1. Mn5(BrGeO4)2(GeO4)2·10H2O [#2]: ML-r2SCAN+U electron effective mass m* 0.88 m0
2. Mn2RhSe4 [#8]: ML-r²SCAN estimated VBM–CBM gap 0.00 eV
3. In0.125Al0.5625Ga0.3125P/In0.125Al0.375Ga0.5As heterojunction, pseudomorphic on In0.75Al0.25As(001): ML-HSE06 + spin-orbit coupling (remark: this method failed a lab check) valence band offset (In0.125Al0.5625Ga0.3125P relative to In0.125Al0.375Ga0.5As) -0.30 eV
4. Ba2InRhO6 [#225], Ba and Rh on each other's sites, charge: 0: ML-r²SCAN total energy change on exchanging the positions of two nearby atoms 5.86 eV